Surrogate-model predictions

At the ML-r2SCAN+rVV10 level, a Sr(001)/ε-TaN-structured TaN(10−11) stack (remark: this method has passed no lab check, and failed one on pairs that react) shows a separation work of 1.93 J/m². At the ML-r2SCAN+rVV10 level, YPt2(111) [Fd-3m] on a Zr(10-10) [P6_3/mmc] substrate shows an ideal work of separation (W_sep) of 4.38 J/m². At the ML-r2SCAN+rVV10 level, C2/c ZnSiO3(100) on R-3c LaAlO3(0001) shows an ideal work of separation (W_sep) of 1.7 J/m². According to ML-r2SCAN+rVV10, F-43m GaAs(110) on P4/nmm PbBrF(001) has an ideal work of separation (W_sep) of 0.19 J/m². According to ML-r2SCAN+rVV10, P63/mmc Ti(10-10) on P63/mmc NiSb(10-11) has an ideal work of separation (W_sep) of 4.08 J/m². At the ML-r2SCAN+rVV10 level, P213 CoSi(100) on P-62m Pd2Ge(10-10) shows an ideal work of separation (W_sep) of 3.06 J/m². At the ML-r2SCAN+rVV10 level, TiAl3(101) [I4/mmm] on a TmOI(001) [P4/nmm] substrate (remark: this method failed a lab check: work of separation) shows an ideal work of separation (W_sep) of 0.52 J/m². According to ML-r2SCAN+rVV10, TbMg(111) [Pm-3m] on a SrAl4O7(100) [C2/c] substrate (remark: this method failed a lab check: work of separation) has an ideal work of separation (W_sep) of 1.8 J/m². According to ML-r2SCAN+rVV10, P63/mmc AgCoO2(10-10) on R-3m SrCN2(01-12) has an ideal work of separation (W_sep) of 0.9 J/m². At the ML-r2SCAN+rVV10 level, YPd3(100) [Pm-3m] on a ScN(100) [Fm-3m] substrate (remark: this method failed a lab check: work of separation) shows an ideal work of separation (W_sep) of 1.96 J/m². At the ML-r2SCAN+rVV10 level, a Cu3Au(111)/PdCoO2(01−11) stack (remark: this method has passed no lab check, and failed one on pairs that react) shows a separation work of 2.03 J/m². According to ML-r2SCAN+rVV10, SrS(100) [Fm-3m] on a MgF2(100) [P4_2/mnm] substrate has an ideal work of separation (W_sep) of 0.42 J/m².